Provenance: each value below was estimated by a machine-learned model emulating the named method, and none was calculated or measured. Some random noise has been added.

Turning to the nearest-neighbour configuration of substitutional Ba on the Ge site and the B_i defect in SiGe (F-43m) (remark: all defects neutral), the estimated HSE06 binding energy amounts to 3.2 eV.
The estimated HSE06 result for the binding energy (energy released when two neutral defects form a neutral pair) of a substitutional Ag atom with a single Au interstitial as its nearest neighbour in Si (Fd-3m) is 1.5 eV.
What does estimated r2SCAN give for the relaxed work of separation (cost per unit area of detaching the film, with the impurity on the more favourable face) of Ti-ended aluminium diboride-type TiB2(0001) coated with Al3Sc(111), with F at a dose of 4.9e14 cm^-2 at the boundary (remark: not checked against measurements)? 1.5 J/m2.
The dopant segregation energy (best interface site relative to the semiconductor interior, negative if the interface is preferred) for one Ti atom in an interstitial position at the buried interface of MoAl5-covered Si(111) (remark: an idealized interface), according to estimated r2SCAN, is -1.3 eV.
Going by estimated r2SCAN, the interface segregation energy (lowest-energy interface site minus semiconductor bulk site) for an interstitial Ti atom at the Si(111) face beneath a layer of Pd5In3 (remark: an idealized interface) should be -1.6 eV.
For a single Sb atom replacing O immediately neighbouring Si at a site normally held by O in tetragonal SrTiO3, the binding energy (separated minus paired, all defects neutral) expected from estimated HSE06 is about 1.1 eV.
For the binding energy of the nearest-neighbour configuration of a single Nb atom replacing Si and an empty N lattice site in β-Si3N4 (remark: all defects neutral), estimated HSE06 yields about 2.20 eV.
Checked the estimated HSE06 defect-pair binding energy (all species neutral, positive for attraction) for an extra Nb atom between lattice sites and an interstitial Ru atom on neighbouring sites in Al2O3 (C2/m) and got 2.58 eV.
If estimated r2SCAN is used for Ge on the Si sublattice at the buried interface of YGa2-covered Si(001) (remark: an idealized interface), the resulting interfacial segregation energy is about -0.2 eV.
In this work, the neutral-pair binding energy for an adsorbed Ti atom and H substituting for Se in adjacent positions in the monolayer MoSe2 lattice at the estimated HSE06 level is 2.41 eV.
We consider interstitial Li sitting between the Re (hcp) film and the Ge(110) surface (remark: an idealized interface), for which the estimated r2SCAN segregation energy (final minus initial energy as the dopant leaves the semiconductor interior for the best interface site) is about -0.34 eV.
What does estimated r2SCAN give for the solute segregation energy (energy with the dopant at its preferred interface site less that with it in the semiconductor) of interstitial C at the boundary between Si(111) and a film of PtGe (MnP type) (remark: an idealized interface)? -0.8 eV.
